A15 tantalum metal, Hf at infinite dilution by ML-r²SCAN -> ΔH_sol (elemental solute reference) 0.4 eV
Rb₂HfZnGa₂MoS₉ (P1̄), vacancy on the gallium sublattice (V_Ga), growth conditions giving the lowest defect formation energy by ML-r²SCAN with HSE06 band edges (remark: further charges may be stable) -> E_form (E_F at midgap) 1.6 eV